Estimates for ideal, clean interfaces

compound	theory	work of separation [J/m²]
P6/mmm CoSn(0001) on Fm-3m La(110)	surrogate r²SCAN+rVV10	3.2